Surrogate-model predictions

- BaO(100) (Fm-3m) covered by Ti(10-11) (P6_3/mmc): ML-estimated r2SCAN+rVV10 (remark: this method failed a lab check: work of separation) work of separation 1.91 J m-2
- Mg2Si(111) (Fm-3m) covered by MgB2(10-11) (P6/mmm): ML-estimated r2SCAN+rVV10 (remark: this method failed a lab check: work of separation) work of separation 1.07 J m-2
- CaBr2(110) (Pnnm) covered by GeF2(011) (P2_12_12_1): ML-estimated r2SCAN+rVV10 work of separation 0.42 J m-2
- SrZnO2(001) (Pnma) covered by ScAlN2(100) (Pmc2_1) [wurtzite (11-20)]: ML-estimated r2SCAN+rVV10 work of separation 2.19 J m-2
- P63/mmc Zr(10-11) on Pna21 BiInO3(010): ML-estimated r2SCAN+rVV10 (remark: this method failed a lab check: work of separation) work of separation 4.68 J m-2
- TaTe4(100) (P4/mcc) covered by PdHg(110) (P4/mmm): ML-estimated r2SCAN+rVV10 work of separation 0.92 J m-2
- I4/mmm Pr2O2Te(103) on F-43m LiZnP(110): ML-estimated r2SCAN+rVV10 work of separation 0.85 J m-2
- GeTe(11-20) (R3m) covered by Sr(0001) (P6_3/mmc): ML-estimated r2SCAN+rVV10 (remark: this method failed a lab check: work of separation) work of separation 1.35 J m-2
- ZnO(10-10) (P6_3mc) covered by Rb2PtC2(10-10) (P-3m1): ML-estimated r2SCAN+rVV10 work of separation 0.54 J m-2
- PdSb2(100) (Pa-3) covered by IrO2(110) (P4_2/mnm): ML-estimated r2SCAN+rVV10 work of separation 2.07 J m-2
- MgPd(110) (Pm-3m) covered by Sr(10-11) (P6_3/mmc): ML-estimated r2SCAN+rVV10 work of separation 1.51 J m-2
- Re(0001)/Si-terminated A15-structured Mo3Si(110) interface: ML-estimated r2SCAN+rVV10 (remark: this method has passed no lab check, and failed one on pairs that react) work of separation 4.82 J m-2
- YPO4(110) (I4_1/amd) covered by TiSb2(110) (I4/mcm): ML-estimated r2SCAN+rVV10 (remark: this method failed a lab check: work of separation) work of separation 1.2 J m-2
- Si(110) (Fd-3m) covered by CaCd2As2(0001) (P-3m1): ML-estimated r2SCAN+rVV10 work of separation 1.22 J m-2
- SiO2(10-10) (P3_221) covered by B13C2(0001) (R-3m): ML-estimated r2SCAN+rVV10 (remark: this method failed a lab check: work of separation) work of separation 3.92 J m-2
- Y4C5(010) (Pbam) covered by Zr3AlN(001) (Cmcm): ML-estimated r2SCAN+rVV10 work of separation 3.14 J m-2